Estimated by a model fitted to DFT

Calculations on SrCO3 (101) with a NbP (001) overlayer with ML-predicted r2SCAN+rVV10 (remark: this method failed a lab check: work of separation) yield a work of separation of 0.89 J/m².

With ML-predicted r2SCAN+rVV10, we obtain for Pm-3m Sc3InN(100) on Fm-3m TaC(100) a work of separation of 3.92 J/m².

With ML-predicted r2SCAN+rVV10, we obtain for Ti5Si4 (001) with a CoAl (110) overlayer a work of separation of 3.33 J/m².

With ML-predicted r2SCAN+rVV10, we obtain for Pm-3m TbHg(110) on P63/mmc Cr2AlC(0001) a work of separation of 3.37 J/m².